Estimated by a model fitted to DFT

silicon, N occupying one Si site and Sr substituting for Si side by side by ML-predicted HSE06 -> binding energy (positive if they attract) (between neutral defects) 2.51 eV
theta-Al2O3, nearest-neighbor pair of a P_Al substitution and carbon in place of one aluminum atom by ML-predicted HSE06 -> binding energy (positive if they attract) (between neutral defects) 1.84 eV
bixbyite In2O3, substitutional Ca on the In site in the first coordination shell of one Zn atom in place of a host In atom by surrogate HSE06 -> binding energy for Ca_In(-1) + Zn_In(0) → Ca_In–Zn_In(-1) 0.36 eV
wurtzite GaN (P63mc), I_N-Ga_i pair by estimated HSE06 -> binding energy (positive if they attract) (I_N(+2) + Ga_i(+3) → I_N–Ga_i(+5)) -1.93 eV
monoclinic ZrO2, Li_Zr-Nb_Zr complex by ML-HSE06 -> binding energy for Li_Zr(+1) + Nb_Zr(+1) → Li_Zr–Nb_Zr(+2) 0.06 eV
m-HfO2, Co_i defect in the first coordination shell of Li occupying one Hf site by surrogate HSE06 -> binding energy (positive if they attract) (Li_Hf(-3) + Co_i(+2) → Li_Hf–Co_i(-1)) 2.73 eV